Learned estimates of DFT results for possibly hypothetical materials (not simulated directly):

Compound, Theory, Remark, Electron barrier from the first layer into the second [eV]
In₀.₉₃₇₅Ga₀.₀₆₂₅As₀.₂₅P₀.₇₅–Al₀.₁₂₅Ga₀.₈₇₅As heterointerface on a (001) GaAs substrate, ML-HSE06 with spin–orbit coupling, this method failed a lab check, 0.3
Al₀.₀₆₂₅Ga₀.₉₃₇₅As–AlAs₀.₆₈₇₅P₀.₃₁₂₅ heterointerface on a (001) GaP substrate, ML-HSE06 with spin–orbit coupling, this method failed a lab check, -0.5
AlAs0.875P0.125/In0.25Al0.75As0.25P0.75 on GaAs(001), ML-HSE06 with spin–orbit coupling, this method failed a lab check, -0.1
Al0.75Ga0.25As/Ge on InP(001), ML-HSE06 with spin–orbit coupling, this method failed a lab check, -0.5
In₀.₀₆₂₅Al₀.₉₃₇₅N–In₀.₃₁₂₅Al₀.₆₈₇₅N heterointerface on a (0001) AlN substrate, ML-HSE06 with spin–orbit coupling, this method failed a lab check, -1.3
In₀.₁₈₇₅Ga₀.₈₁₂₅As₀.₆₂₅P₀.₃₇₅–In₀.₀₆₂₅Al₀.₉₃₇₅P heterointerface on a (001) GaAs substrate, ML-HSE06 with spin–orbit coupling, this method failed a lab check, -0.3
In₀.₀₆₂₅Ga₀.₉₃₇₅Sb–In₀.₀₆₂₅Al₀.₃₁₂₅Ga₀.₆₂₅Sb heterointerface on a (001) Al₀.₈₁₂₅Ga₀.₁₈₇₅Sb substrate, ML-HSE06 with spin–orbit coupling, this method failed a lab check, 0.3
GaAs₀.₇₅Sb₀.₂₅–Ge heterointerface on a (110) Al₀.₉₃₇₅Ga₀.₀₆₂₅As substrate, ML-HSE06 with spin–orbit coupling, this method failed a lab check, -0.1
InAs–In₀.₄₃₇₅Al₀.₅₆₂₅As₀.₅₆₂₅P₀.₄₃₇₅ heterointerface on a (001) GaSb substrate, ML-HSE06 with spin–orbit coupling, this method failed a lab check, 0.9
In₀.₂₅Ga₀.₇₅Sb–In₀.₂₅Al₀.₇₅As₀.₂₅P₀.₇₅ heterointerface on a (001) Si₀.₀₉₃₇₅Ge₀.₉₀₆₂₅ substrate, ML-HSE06 with spin–orbit coupling, this method failed a lab check, 0.0
Zn₀.₂₅Cd₀.₇₅Se–Zn₀.₅Cd₀.₅Se heterointerface on a (001) ZnSe substrate, ML-HSE06 with spin–orbit coupling, this method failed a lab check, 0.2
Si₀.₂₅Ge₀.₇₅–Si₀.₉₃₇₅Sn₀.₀₆₂₅ heterointerface on a (001) GaAs substrate, ML-HSE06 with spin–orbit coupling, this method failed a lab check, -0.5
Al0.0625Ga0.9375N/In0.0625Al0.9375N on In0.125Ga0.875N(0001), ML-HSE06 with spin–orbit coupling, this method failed a lab check, 0.9
Si₀.₂₅Ge₀.₇₅–Si₀.₃₁₂₅Ge₀.₆₈₇₅ heterointerface on a (001) Si substrate, ML-HSE06 with spin–orbit coupling, this method failed a lab check, 0.0
In0.75Al0.1875Ga0.0625As/In0.4375Al0.0625Ga0.5As0.875Sb0.125 on In0.6875Ga0.3125As(001), ML-HSE06 with spin–orbit coupling, this method failed a lab check, 0.0
Ge/Zn0.625Cd0.375S0.375Se0.625 on Ge(001), ML-HSE06 with spin–orbit coupling, this method failed a lab check, -0.2